Machine-learning estimates, not calculations

## SbI<sub>3</sub>(0001) covered by PbF<sub>2</sub>(111)
estimated r2SCAN+rVV10 results
work of separation: 0.29 J/m²

## Ca<sub>2</sub>Si(011) covered by InNbO<sub>4</sub>(110)
estimated r2SCAN+rVV10 results
work of separation: 2.22 J/m²